Crystal	Method	Remark	Electron barrier [eV]
Ta2Se/1L-h-BN contact	ML-r2SCAN+rVV10 with HSE06 band edges	this method failed a lab check	2.65
Zn(0001)/1L-PdSe2 contact	ML-r2SCAN+rVV10 with HSE06 band edges	this method failed a lab check	0.72
1T-TaSe2/1L-ZrNCl contact	ML-r2SCAN+rVV10 with HSE06 band edges	this method failed a lab check	0.43
Cd(10-10)/1L-MoSe2 contact	ML-r2SCAN+rVV10 with HSE06 band edges	this method failed a lab check	0.55